Surrogate-model predictions for real and hypothetical materials (not first-principles results).

| formula | symmetry | method | result |
|---|---|---|---|
| Ca2AgSn2 | C2/m | ML-r2SCAN, from the Fermi surface | mean plasma energy ħω_p 3.13 eV |
| Sc2ZrAu4Zn2 | Amm2 | ML-r2SCAN | plasma energy 3.64 eV |
| MgTa2Ru5B2 | No. 127 | ML-r2SCAN | plasma energy 3.56 eV |
| Al2In2NiBiPt11 | No. 123 | ML-r2SCAN | plasma energy 2.81 eV |